Surrogate-model predictions

estimated HSE predicts that B_Si-N_i in 4H-SiC (remark: shallow levels aren't counted) has a (−/2−) charge transition level above the VBM of 2.83 eV.
ML-predicted HSE predicts that B_Hf-N_O in baddeleyite-type HfO2 (remark: shallow levels aren't counted) has a (2−/3−) charge transition level above the VBM of 5.59 eV.
surrogate HSE predicts that N_O-Va_Si in α-quartz SiO2 (remark: shallow levels aren't counted) has a (0/−) charge transition level above the VBM of 3.77 eV.
estimated HSE predicts that C_O-Mg_Al in θ-Al2O3 (remark: shallow levels aren't counted) has a (5+/4+) charge transition level above the VBM of 0.48 eV.